Learned estimates of DFT results for materials that may not exist (not simulated directly).

ZnNi2Sb [Fm-3m] was studied in ML-r2SCAN, quasi-harmonic to first order, where its mean linear thermal expansion coefficient at 300 K from r2SCAN equals 22.2 ppm/K.